Surrogate-model predictions.

We ran ML-r2SCAN with HSE06 band edges on a substitutional In impurity at the Cd site in cubic Cd3BeS4 (space group #215) (Δμ at the growth limit of lowest defect ΔHf) (remark: further charges may be stable) and found that its midgap formation energy is -0.45 eV. We ran ML-r2SCAN on tetragonal Sc2TeO2 (space group #119) and found that its formation enthalpy is -3.00 eV atom⁻¹. We ran ML-r2SCAN on hexagonal KNa3Si8 (space group #191) and found that its free-carrier plasma frequency is 4.56 eV. When monoclinic Li2CdSiTe2Se2 (space group #5) is calculated with ML-r2SCAN, the predicted energy gap is 2.19 eV. When the SiGe (Ge fraction 0.3125)–SiGe (Ge fraction 0.875) heterointerface on a (110) GaAs substrate is calculated with ML-HSE06 with spin–orbit coupling (remark: this method failed a lab check), the conduction band offset ΔEc (positive if lower in Si0.6875Ge0.3125) is 0.27 eV. When monoclinic Co6B (space group #13) is calculated with ML-r2SCAN (remark: without LO-TO splitting), the highest-frequency Γ mode without LO–TO splitting is 621 1/cm. We ran ML-r2SCAN on trigonal Y3In6PdPt2 (space group #164) and found that its formation enthalpy is -0.80 eV atom⁻¹. We ran ML-r2SCAN with HSE06 band edges on a substitutional Sb impurity at the Te site in orthorhombic FeTe2 (space group #58) (Δμ at the growth limit of lowest defect ΔHf) (remark: further charges may be stable) and found that its midgap formation energy is 0.38 eV. We ran ML-HSE06 with spin–orbit coupling on the ZnCdTe (Zn fraction 0.0625)–Zn0.3125Cd0.1875Mg0.5Te heterointerface on a (110) CdTe substrate (remark: this method failed a lab check) and found that its valence band offset ΔEv (positive if lower in Zn0.3125Cd0.1875Mg0.5Te) is 0.27 eV. We ran ML-r2SCAN on the (001) surface of Sr3Co2In4 (space group C2/m) and found that its surface energy per unit area is 0.64 J/m^2. When an orthorhombic MnV2N3(113) slab (space group #38) is calculated with ML-LDA, the surface energy per unit area is 2.33 J/m^2. When monolayer MoSe2 on TiSe2 is calculated with ML-r2SCAN+rVV10 with HSE06 band edges (remark: this method failed a lab check), the n-type barrier height is 1.54 eV. We ran ML-r2SCAN+rVV10 with HSE06 band edges on LiZnP (110) deposited on SrZnO2 (001) and found that its valence band offset ΔEv (positive if lower in SrZnO2) is 2.62 eV. We ran ML-r2SCAN+rVV10 on orthorhombic Cr2Se2S (space group #33) and found that its bulk modulus K is 83 GPa. When SiC (110) (F-43m) deposited on RuSb2 (110) is calculated with ML-r2SCAN+rVV10 with HSE06 band edges, the valence band offset ΔEv (positive if lower in RuSb2) is -0.95 eV. We ran ML-r2SCAN+rVV10 on the Ga (010)–SnO monolayer interface and found that its unrelaxed work of separation W_sep is 0.96 J/m^2. We ran ML-r2SCAN on TiPdGe on an InP (110) substrate and found that its specific interface energy γi is 0.62 J/m^2. We ran ML-r2SCAN on Ge44Si37Se19 glass (remark: a learned potential made the glass) and found that its dielectric constant κ (static) is 16.6. We ran ML-r2SCAN on monoclinic Cs3RbCd2Sn2 (space group #6) and found that its electronic dielectric permittivity εel (r2SCAN meta-GGA) is 8.9. When orthorhombic Sr6PN2Cl3 (space group #62) is calculated with ML-r2SCAN+rVV10, the CBM effective mass is 0.52 m₀. We ran ML-r2SCAN on orthorhombic CrMnP (space group #62) and found that its mean linear CTE at 300 K is 13.9 ×10⁻⁶ K⁻¹. When trigonal Ca3Al3N5 (space group #157) is calculated with ML-r2SCANh, the static dielectric constant κ is 13.1. When the In0.4375Ga0.5625As0.8125P0.1875–InAlAs (In fraction 0.5) heterointerface on a (001) InP substrate is calculated with ML-HSE06 with spin–orbit coupling (remark: this method failed a lab check), the valence band offset ΔEv (positive if lower in In0.5Al0.5As) is 0.26 eV. When H38N32Co23C7 glass (2.335 g/cm3) is calculated with ML-r2SCAN (remark: a learned potential made the glass), the dielectric constant κ (static) is 10.2.